Machine-learning estimates, not calculations

{"formula": "hafnon (HfSiO4)", "case": "Zr substituting for Hf next to the P_Si substitutional defect", "xc": "ML-predicted HSE06", "fixed-charge binding energy for P_Si(-3) + Zr_Hf(0) → P_Si–Zr_Hf(-3) [eV]": 0.53}
{"formula": "bixbyite In2O3", "case": "F_i defect next to a single Ca atom replacing In", "xc": "ML-HSE06", "neutral complex dissociation energy [eV]": 0.84}
{"formula": "θ-Al2O3", "sg": "C2/m", "case": "extra Fe atom between lattice sites and the Cu_i defect on neighbouring sites", "xc": "estimated HSE06", "binding energy (positive if they attract) (Cu_i(-1) + Fe_i(0) → Cu_i–Fe_i(-1)) [eV]": 0.8}
{"formula": "monoclinic HfO2", "case": "substitutional Nb on the Hf sublattice beside F in place of one O atom", "xc": "ML-estimated HSE06", "stabilization energy of the pair in F_O(+1) + Nb_Hf(-1) → F_O–Nb_Hf(0) [eV]": 0.44}
{"formula": "bulk hexagonal BN", "case": "Ga_B-Sb_B pair", "xc": "ML-estimated HSE06", "complex binding energy, Ga_B(0) + Sb_B(+1) → Ga_B–Sb_B(+1) [eV]": 0.23}
{"formula": "diamond-cubic Ge", "case": "O on Ge's site next to Te on Ge's site", "xc": "ML-estimated HSE06", "binding energy, neutral complex from neutral partners [eV]": 2.4}
{"formula": "tetragonal SrTiO3", "case": "C-on-O substitution as a nearest neighbour of the Cu-on-Ti substitution", "xc": "ML-HSE06", "association energy for C_O(+6) + Cu_Ti(-2) → C_O–Cu_Ti(+4) [eV]": 1.82}
{"formula": "wurtzite AlN", "case": "nearest-neighbor pair of Ti on the Al site and Ni in place of one Al atom", "xc": "ML-estimated HSE06", "fixed-charge binding energy (q = +1) [eV]": 0.01}
{"formula": "zinc-blende CdTe", "case": "nearest-neighbor pair of Si substituting for Cd and a Cl atom occupying a Te site", "xc": "ML-predicted HSE06", "binding energy with the Fermi level at the valence band's top [eV]": -0.61}
{"formula": "zinc-blende GaAs", "sg": "F-43m", "case": "interstitial Cl atom and Zn on the Ga sublattice on neighbouring sites", "xc": "ML-HSE06", "binding energy (positive if they attract) (Zn_Ga(-1) + Cl_i(0) → Zn_Ga–Cl_i(-1)) [eV]": 0.26}
{"formula": "cubic Y2O3", "case": "first-neighbour pair formed by the Cu_Y substitutional defect and Zr on the Y sublattice", "xc": "surrogate HSE06", "binding energy (positive if they attract) (Cu_Y(-2) + Zr_Y(+1) → Cu_Y–Zr_Y(-1)) [eV]": 0.79}
{"formula": "ceria (CeO2)", "sg": "Fm-3m", "case": "single H interstitial and a single C atom replacing Ce on neighbouring sites", "xc": "ML-HSE06", "binding energy (positive if they attract) (C_Ce(+2) + H_i(+1) → C_Ce–H_i(+3)) [eV]": 0.98}
{"formula": "α-quartz SiO2", "case": "C on O's site next to P on O's site", "xc": "ML-predicted HSE06", "complex binding energy, C_O(0) + P_O(-1) → C_O–P_O(-1) [eV]": 2.2}
{"formula": "Hf0.5Zr0.5O2 in hafnia's polar orthorhombic form, with Hf and Zr in alternate (001) planes", "case": "Ti on Hf's site next to W on Hf's site", "xc": "ML-HSE06", "binding energy (positive if they attract) (Ti_Hf(+1) + W_Hf(+2) → Ti_Hf–W_Hf(+3)) [eV]": 0.05}
{"formula": "zinc-blende GaSb", "case": "F interstitial beside Zn in place of one Ga atom", "xc": "ML-predicted HSE06", "binding energy (positive if they attract) (Zn_Ga(-1) + F_i(-1) → Zn_Ga–F_i(-2)) [eV]": -0.27}
{"formula": "orthorhombic Si2N2O", "case": "complex of tungsten substituting for silicon and a hydrogen atom at an interstitial site", "xc": "estimated HSE06", "binding energy of the -1 complex [eV]": 1.05}
{"formula": "4H-SiC", "case": "interstitial Cl atom next to an extra N atom between lattice sites", "xc": "ML-predicted HSE06", "binding energy of the complex formed via Cl_i(+1) + N_i(0) → Cl_i–N_i(+1) [eV]": 1.16}
{"formula": "MgO", "sg": "Fm-3m", "case": "nearest-neighbor pair of a nickel atom at an interstitial site and an extra, interstitial lithium atom", "xc": "ML-estimated HSE06", "binding energy for Li_i(+1) + Ni_i(0) + e⁻ → Li_i–Ni_i(0) [eV]": 0.28}
{"formula": "beta-Si3N4", "sg": "P63/m", "case": "Na on Si's site next to a vacancy of Si", "xc": "ML-estimated HSE06", "complex binding energy with E_F at the valence band's top [eV]": 3.42}
{"formula": "baddeleyite (ZrO2)", "case": "W on Zr's site next to interstitial H", "xc": "ML-HSE06", "binding energy evaluated at the conduction band's bottom [eV]": 0.11}
{"formula": "SiGe, ordered as zinc blende (the real alloy is random)", "case": "nearest-neighbor pair of C replacing a Si atom and an Al_Ge substitution", "xc": "surrogate HSE06", "binding energy with pair and constituents neutral [eV]": 0.38}
{"formula": "zinc-blende InP", "sg": "F-43m", "case": "N on P's site next to Te on P's site", "xc": "ML-predicted HSE06", "binding energy associated with N_P(0) + Te_P(+1) → N_P–Te_P(+1) [eV]": 0.11}
{"formula": "cassiterite (SnO2)", "case": "single Cl atom replacing O and one P atom in place of a host O atom side by side", "xc": "surrogate HSE06", "binding energy of the complex formed via Cl_O(+1) + P_O(0) → Cl_O–P_O(+1) [eV]": 0.26}
{"formula": "diamond (C)", "case": "Ge in place of one C atom paired with a Na_i interstitial", "xc": "ML-estimated HSE06", "energy released by the reaction Ge_C(0) + Na_i(+1) → Ge_C–Na_i(+1) [eV]": -0.12}
{"formula": "wurtzite GaN", "sg": "P63mc", "case": "interstitial Be and a single N vacancy side by side", "xc": "surrogate HSE06", "energy released by the reaction v_N(-1) + Be_i(+2) → v_N–Be_i(+1) [eV]": 2.68}
{"formula": "silicon", "case": "1NN complex of an interstitial Si atom with the Cu_i defect", "xc": "surrogate HSE06", "energy gain upon Cu_i(0) + Si_i(0) → Cu_i–Si_i(0) [eV]": 1.43}
{"formula": "zinc-blende GaP", "sg": "F-43m", "case": "Ag at a Ga site next to Cd at a Ga site", "xc": "estimated HSE06", "energy gain upon Ag_Ga(0) + Cd_Ga(-1) → Ag_Ga–Cd_Ga(-1) [eV]": 0.15}
{"formula": "wurtzite ZnO", "case": "P_O-H_i pair", "xc": "ML-HSE06", "pair binding energy (P_O(+3) + H_i(+1) → P_O–H_i(+4)) [eV]": -0.76}